Machine-learning estimates, not calculations

{"compound": "hafnon, HfSiO4", "system": "Cu on Hf's site next to Y on Si's site", "method": "ML-estimated HSE06", "binding energy of the complex formed via Cu_Hf(-3) + Y_Si(-1) → Cu_Hf–Y_Si(-4) [eV]": -0.46}
{"compound": "B4 ZnO", "system": "complex of As substituting for O and a Re_Zn substitution", "method": "ML-estimated HSE06", "association energy for As_O(-1) + Re_Zn(+2) → As_O–Re_Zn(+1) [eV]": 1.78}
{"compound": "ceria (CeO2)", "system": "complex of Li replacing a Ce atom and a Zn atom occupying a Ce site", "method": "surrogate HSE06", "binding energy (positive if they attract) (Li_Ce(+1) + Zn_Ce(+1) → Li_Ce–Zn_Ce(+2)) [eV]": 1.08}
{"compound": "θ-Al2O3", "system": "silicon replacing an aluminum atom next to silicon substituting for oxygen", "method": "surrogate HSE06", "binding energy of the complex formed via Si_Al(+1) + Si_O(+2) → Si_Al–Si_O(+3) [eV]": -0.28}
{"compound": "wurtzite AlN", "system": "Ga on Al's site next to N on Al's site", "method": "surrogate HSE06", "fixed-charge binding energy for Ga_Al(0) + N_Al(+1) → Ga_Al–N_Al(+1) [eV]": 0.1}
{"compound": "tetragonal SrTiO3", "space_group": "I4/mcm", "system": "complex of a La_Sr substitution and tellurium on the oxygen site", "method": "estimated HSE06", "binding energy at E_F = mid-gap [eV]": -0.1}
{"compound": "monoclinic ZrO2", "space_group": "P21/c", "system": "complex of fluorine at an oxygen site and tin replacing a zirconium atom", "method": "estimated HSE06", "binding energy (positive if they attract) (F_O(+1) + Sn_Zr(-2) → F_O–Sn_Zr(-1)) [eV]": 0.71}
{"compound": "zinc-blende GaP", "system": "complex of Nb at a Ga site and O on the P site", "method": "ML-HSE06", "binding energy (Fermi level at the conduction band's bottom) [eV]": 0.74}
{"compound": "zinc-blende ZnSe", "system": "one In atom in place of a host Zn atom and Be on the Zn sublattice side by side", "method": "ML-HSE06", "complex binding energy, Be_Zn(0) + In_Zn(+1) → Be_Zn–In_Zn(+1) [eV]": 0.1}
{"compound": "wurtzite GaN", "space_group": "P63mc", "system": "complex of O occupying one N site and an interstitial O atom at nearest-neighbour separation", "method": "estimated HSE06", "pair binding energy at total charge +1 [eV]": 0.4}
{"compound": "SiGe, ordered as zinc blende (the real alloy is random)", "system": "Co at a site normally held by Ge with an interstitial O atom as its nearest neighbour", "method": "ML-predicted HSE06", "binding energy when E_F lies at mid-gap [eV]": 0.54}
{"compound": "3C-SiC", "space_group": "F-43m", "system": "Cr_i-Cu_i complex", "method": "surrogate HSE06", "binding energy (positive if they attract) (between neutral defects) [eV]": 1.16}
{"compound": "rutile SnO2", "system": "1NN complex of Ba at a site normally held by Sn with the Al_Sn substitutional defect", "method": "ML-estimated HSE06", "binding energy (positive if they attract) (Al_Sn(-1) + Ba_Sn(-2) → Al_Sn–Ba_Sn(-3)) [eV]": -0.41}
{"compound": "diamond cubic Si", "space_group": "Fd-3m", "system": "interstitial Ni next to interstitial vanadium (V, which isn't a vacancy)", "method": "ML-estimated HSE06 hybrid DFT", "E_b for E_F at the CBM (positive if bound) [eV]": 0.42}
{"compound": "rutile TiO2", "system": "1NN complex of a single Ni atom replacing Ti with a single H interstitial", "method": "surrogate HSE06", "stabilization energy of the pair in Ni_Ti(0) + H_i(+1) → Ni_Ti–H_i(+1) [eV]": 0.17}
{"compound": "β-Si3N4", "space_group": "P63/m", "system": "complex of Al substituting for Si and a Sn atom occupying a Si site", "method": "ML-estimated HSE06", "energy released by the reaction Al_Si(-1) + Sn_Si(0) → Al_Si–Sn_Si(-1) [eV]": -0.09}